Surrogate-model predictions for known or invented materials (not calculations):

ML-r2SCAN run on H in hcp Co at 650 K finished: free energy of segregation to grain boundaries = -0.17 eV